Estimated by a model fitted to DFT

With ML-estimated r2SCAN+rVV10, we obtain for an orthorhombic PbBi₂S₄(001)/monoclinic As₂S₃(010) stack an interfacial work of separation of 0.34 J/m^2.

With ML-estimated r2SCAN+rVV10, we obtain for a cubic TaN(100)/hexagonal BaAg₅(0001) stack an interfacial work of separation of 1.46 J/m^2.

Calculations on Cmcm YGe(010) on Pnma Fe3C(010) with ML-estimated r2SCAN+rVV10 yield an interfacial work of separation of 3.24 J/m^2.

With ML-estimated r2SCAN+rVV10, we obtain for a fcc Au(111)/cubic Pd₁₃Te₃(111) stack an interfacial work of separation of 2.64 J/m^2.

With ML-estimated r2SCAN+rVV10, we obtain for Y(0001) on MoN-ended MoN(11−20) (δ-MoN structure) (remark: this method has passed no lab check, and failed one on pairs that react) an interfacial work of separation of 3.5 J/m^2.

Calculations on a tetragonal CoPt(101)/monoclinic YTaO₄(010) stack with ML-estimated r2SCAN+rVV10 (remark: this method failed a lab check: work of separation) yield an interfacial work of separation of 0.74 J/m^2.

With ML-estimated r2SCAN+rVV10, we obtain for a tetragonal Cr₅B₃(112)/tetragonal Mo₅Ge₃(110) stack an interfacial work of separation of 4.75 J/m^2.

Calculations on an α-MoGe₂(001)/cubic SnF₃(111) stack with ML-estimated r2SCAN+rVV10 (remark: this method failed a lab check: work of separation) yield an interfacial work of separation of 1.36 J/m^2.

Calculations on Pnma PtGe(101) on P-3m1 La2O2Se(0001) with ML-estimated r2SCAN+rVV10 (remark: this method failed a lab check: work of separation) yield an interfacial work of separation of 1.05 J/m^2.

With ML-estimated r2SCAN+rVV10, we obtain for a TiSi₂(021) (Cmcm)/rhombohedral CaCN₂(011̄2) stack (remark: this method failed a lab check: work of separation) an interfacial work of separation of 0.68 J/m^2.

With ML-estimated r2SCAN+rVV10, we obtain for a rhombohedral PdCoO₂(011̄5)/tetragonal Mo₂B(211) stack an interfacial work of separation of 3.55 J/m^2.

Calculations on a pyrite-type PdSb₂(111)/hexagonal Ni₃N(0001) stack with ML-estimated r2SCAN+rVV10 yield an interfacial work of separation of 2.81 J/m^2.

Calculations on a palmierite-type Ba₃P₂O₈(0001)/tetragonal Bi₂OS₂(001) stack with ML-estimated r2SCAN+rVV10 yield an interfacial work of separation of 0.34 J/m^2.

With ML-estimated r2SCAN+rVV10, we obtain for a D03 Fe₃Al(111)/hcp Lu(0001) stack an interfacial work of separation of 3.49 J/m^2.

With ML-estimated r2SCAN+rVV10, we obtain for a cubic SrHg(110)/cubic Si(100) stack (remark: this method failed a lab check: work of separation) an interfacial work of separation of 2.16 J/m^2.

Calculations on the B-ended W₂B(001)/Nb(110) interface with ML-estimated r2SCAN+rVV10 (remark: this method has passed no lab check, and failed one on pairs that react) yield an interfacial work of separation of 5.16 J/m^2.

Calculations on Pmmn Ag3Sn(001) on I4/mcm V5Si3(100) with ML-estimated r2SCAN+rVV10 yield an interfacial work of separation of 2.71 J/m^2.

With ML-estimated r2SCAN+rVV10, we obtain for the NiSi(011)/Ti(0001) interface (remark: this method has passed no lab check, and failed one on pairs that react) an interfacial work of separation of 4.4 J/m^2.

With ML-estimated r2SCAN+rVV10, we obtain for Nb(110) on TaSi2(11−21) (C40 structure) (remark: this method has passed no lab check, and failed one on pairs that react) an interfacial work of separation of 4.17 J/m^2.

With ML-estimated r2SCAN+rVV10, we obtain for a hexagonal BaAg₅(0001)/β-Mn-type Mo₃Al₂C(100) stack an interfacial work of separation of 2.39 J/m^2.

With ML-estimated r2SCAN+rVV10, we obtain for a cubic CdSe(110)/orthorhombic CaCl₂(110) stack an interfacial work of separation of 0.32 J/m^2.

With ML-estimated r2SCAN+rVV10, we obtain for a cubic Co₂MnSi(110)/hexagonal Zr₃Al₃C₅(0001) stack an interfacial work of separation of 3.07 J/m^2.

Calculations on a cubic MgAu(110)/orthorhombic Hf₃AlN(001) stack with ML-estimated r2SCAN+rVV10 yield an interfacial work of separation of 2.34 J/m^2.

With ML-estimated r2SCAN+rVV10, we obtain for a tetragonal Pt₃Ge(112)/C15 YPt₂(110) stack an interfacial work of separation of 4.23 J/m^2.

Calculations on Pmmm KAuO2(011) on Pnma SrY2O4(100) with ML-estimated r2SCAN+rVV10 yield an interfacial work of separation of 0.71 J/m^2.

Calculations on a tetragonal Nb₅Te₄(110)/cubic TaC(100) stack with ML-estimated r2SCAN+rVV10 yield an interfacial work of separation of 0.95 J/m^2.

Calculations on a cubic Rb₂O(110)/orthorhombic Si₂CN₄(100) stack with ML-estimated r2SCAN+rVV10 yield an interfacial work of separation of 1.55 J/m^2.

Calculations on a phase III KNO₃(112̄0)/monoclinic Y₂S₃(101̄) stack with ML-estimated r2SCAN+rVV10 yield an interfacial work of separation of 0.62 J/m^2.

With ML-estimated r2SCAN+rVV10, we obtain for an orthorhombic NiGe(101)/monoclinic Te₂O₅(100) stack (remark: this method failed a lab check: work of separation) an interfacial work of separation of 1.81 J/m^2.

Calculations on a tetragonal FePt(100)/PuBr3-type DyCl₃(010) stack with ML-estimated r2SCAN+rVV10 (remark: this method failed a lab check: work of separation) yield an interfacial work of separation of 0.88 J/m^2.

Calculations on the Mo-ended Mo₃Si(001)/Hf(0001) interface with ML-estimated r2SCAN+rVV10 (remark: this method has passed no lab check, and failed one on pairs that react) yield an interfacial work of separation of 4.2 J/m^2.

Calculations on a rock-salt ErAs(100)/orthorhombic ZrGe₂(001) stack with ML-estimated r2SCAN+rVV10 yield an interfacial work of separation of 1.29 J/m^2.